# ML estimates (not first-principles results)

formula & theory & remark & work of separation [J/m²] \\
\hline
In(101) (I4/mmm)/ThOS(001) (P4/nmm) & ML-r2SCAN+rVV10 & this method failed a lab check & 0.5 \\